Machine-learning estimates, not calculations

## P6/mmm ThNi2(10-11) on Pnma PdSi(101)
ML-predicted r²SCAN+rVV10 results
ideal work of separation: 2.8 J/m2

## ZnGa$_{2}$O$_{4}$(110) with a Cu$_{3}$NbSe$_{4}$(110) overlayer
ML-predicted r²SCAN+rVV10 results
ideal work of separation: 1.2 J/m2